ML estimates for known or invented materials

According to ML-r²SCAN, a Lu contact to InAlP2(110) has a γ_int of -2.79 J m⁻².

According to ML-r²SCAN, C3HfTi2(103) surface (space group Immm) has a work function of 4.38 eV.

At the ML-r²SCAN+rVV10 with HSE06 band edges level, Fm-3m Ag(111) on P-3m1 Ba5Ta4O15(0001) (remark: this method failed a lab check) shows an n-type barrier height of 1.15 eV.

According to ML-r²SCAN+rVV10, KO8Pa3(0001) surface (space group R-3m) has an ionization energy of 3.61 eV.

According to ML-r²SCAN+rVV10, cubic CdS(100)/cubic BaO(100) (remark: this method failed a lab check) has a work of separation W_sep of 0.85 J m⁻².

According to ML-r²SCAN, amorphous Y46Al43Ni11 (remark: a learned potential made the glass) has a material density of 4.27 g/cm^3.

According to ML-r²SCAN+rVV10 with HSE06 band edges, R-3m CuGaO2(01-12) on R-3c GaBO3(10-14) has a valence-band edge of CuGaO2 above that of GaBO3 of 3.08 eV.

At the ML-r²SCAN+rVV10 level, amorphous Y–Ge–Te–Se (19 at.% Y, 17 at.% Ge, 45 at.% Te and 19 at.% Se) (remark: a learned potential made the glass) shows a formation energy per atom of -0.51 eV per atom.

At the ML-r²SCAN+rVV10 level, Cu3FeGa2Mg6Ti3 (space group C2) shows a bulk modulus of 82 GPa.

At the ML-r²SCAN level, Ba2(SO4)2·H2O (space group P1) shows a valence-band hole effective mass of 14.8 m₀.

At the ML-r²SCAN+rVV10 level, P63/mmc Ti(10-11) on I-42d CuGaTe2(110) (remark: this method failed a lab check) shows a work of separation W_sep of 2.45 J m⁻².

According to ML-r²SCAN+rVV10, NaZn4P3 (space group R-3m) (remark: without LO-TO splitting) has an ω_max(Γ) of 332 cm-1.